Estimated by a model fitted to DFT

Compound, Symmetry, System, Functional, Remark, Result
HfO2, Pca21, "+3 state of N on interstitial sites, polar orthorhombic", estimated r2SCAN, -, kinetic barrier to long-range diffusion 0.93 eV
4H-SiC, P63mc, nearest-neighbor pair of an O_i interstitial and Cl on the Si site, ML-HSE06, shallow levels aren't counted, ε(-1/-2) − E_V 3.12 eV